Estimates, from a fitted model

Columns: ML-estimated band gap [eV]; ML-estimated thermal conductivity [W m⁻¹ K⁻¹]
Pb2SCl2: 2.4 0.60
Li0.06Tl1.94GeTe3: 0.46 0.371
Mn0.99Cd0.01Te: 1.6 2.24
Gd2NaAg3S3.5Se1.5: 2.0 0.69
ZnTe0.8S0.2: 2.2 3.70
SiTe1.6S0.4 [P-3m1]: 1.6 2.15
SrLiSbSe3: 1.6 0.71
Li3As2In: 1.1 4.48
Cs2Hg2.4Cd0.6O4: 2.7 0.77
Cu6PTe5Cl: 1.1 0.99
W0.98Mo0.02S2: 2.1 108
La2MgS4: 2.9 1.51
RbRu(AsO4)2: 1.8 2.72
Rb2SCl6: 2.6 0.83
CoSi9N13: 3.9 21.4
Mn4Cd3Si3SO12: 3.4 2.38